Estimates, from a fitted model

# ML-estimated hardness [GPa]; ML-estimated enthalpy of formation from the elements [eV per atom]; ML-estimated Debye θ [kelvin]
Ni3Mo0.99Pd0.01 | 4.4 -0.08 430
Gd2.99Nd0.01Sc1.994Cr0.006Ga3O12 | 12 -3.29 480
HgSbSe | 1.1 -0.18 140
Sn3Ta5Ti | 5.7 -0.24 290
BN2 | 20 -0.47 870
AgBaGd (P-62m, #189) | 1.2 -0.19 140
Co2MoB3.92P0.08 | 13 -0.38 760
Mn2.42Nb0.58 | 7.7 -0.11 420
La3Ga5 | 3.7 -0.71 300
Pb2S3Sb2Te2 | 0.43 -0.34 170
Yb3Ge0.88Si0.12 | 1.6 -0.53 180
TaB12 | 28 -0.16 860
ScB0.9Rh3C0.1 | 10 -0.74 400
La0.4Ho2.6NbO7 | 9 -3.65 430
TaC0.98Ge0.02 | 17 -0.73 580
BaCuLuS3 | 3.0 -1.92 270
Co0.3Si0.7 | 12 -0.32 590
TbCrB4 | 25 -0.69 820
AsPdRh | 2.7 -0.51 280
La2Ge2Te7 | 1.9 -0.88 170
AsGa2S4 | 2.0 -0.68 240
Zr0.21Ta0.79C | 21 -0.84 610
HfNiZr | 6.5 -0.41 210
C3TiWZr | 27 -0.75 670
Bi3CaSb2 | 1.0 -0.36 140
Ru5B3 (I4/mcm) | 13 -0.22 500
Al2N6Os2Sr | 13 -0.65 420
Hf3Ir5 | 9 -0.86 290
Ti1.02Ni2Sn1.98 | 5.7 -0.39 310
BaGa2Se6Si | 4.2 -1.09 220
Sm0.66Ce0.34P | 6.0 -1.70 320
Nb7SnW2 | 6.9 -0.10 320